Surrogate-model predictions

compound & theory & remark & separation work [J m⁻²] \\
\hline
In(110) on top of LaPb$_3$(110) & surrogate r²SCAN+rVV10 & - & 1.2 \\
Na(100) on top of Cr$_3$Si(100) & surrogate r²SCAN+rVV10 & - & 1.3 \\
Ca(111) on top of Cu$_2$MgSiSe$_4$(010) & surrogate r²SCAN+rVV10 & this method failed a lab check: work of separation & 1.7 \\
Fm-3m NiSi2(111) on P-6m2 MoP(10-11) & surrogate r²SCAN+rVV10 & - & 2.8 \\
TaB$_2$(10$\bar{1}$1) on top of Nb$_2$Se$_3$(10$\bar{1}$) & surrogate r²SCAN+rVV10 & - & 0.8 \\
cubic La(111) on top of Rb$_2$S(111) & surrogate r²SCAN+rVV10 & this method failed a lab check: work of separation & 0.4 \\
Pd$_3$S(111) on top of hexagonal NbN(10$\bar{1}$1) & surrogate r²SCAN+rVV10 & - & 3.7 \\
P4/mbm V3B2(110) on Pnma PrScO3(001) & surrogate r²SCAN+rVV10 & this method failed a lab check: work of separation & 2.6 \\
AlB2-type YSi$_2$(11$\bar{2}$0) on top of InP(111)B & surrogate r²SCAN+rVV10 & this method failed a lab check: work of separation & 1.3 \\
CaTi$_2$O$_4$(021) on top of LaRh$_2$(110) & surrogate r²SCAN+rVV10 & - & 3.1 \\
I4/mmm CaO2(001) on Aea2 Si2CN4(100) & surrogate r²SCAN+rVV10 & - & 1.3 \\
Pm-3m ThRh3(111) on Pm-3m CoGa(110) & surrogate r²SCAN+rVV10 & - & 3.5 \\
Co$_2$FeSi(100) on top of Co$_2$FeAl(100) & surrogate r²SCAN+rVV10 & - & 6.4 \\
Cs$_2$PtC$_2$(10$\bar{1}$0) on top of CaZn$_2$P$_2$(10$\bar{1}$1) & surrogate r²SCAN+rVV10 & - & 0.3 \\
Rh(111) on top of LaNi$_2$(100) & surrogate r²SCAN+rVV10 & - & 3.9 \\
PdCoO$_2$(0001) on top of fcc Co(111) & surrogate r²SCAN+rVV10 & - & 4.6 \\